Machine-learning estimates, not calculations

polar orthorhombic HfO2, Zr_Hf-K_i pair / ML-HSE06 (remark: shallow levels aren't counted) / E_C − ε(+1/0) 0.77 eV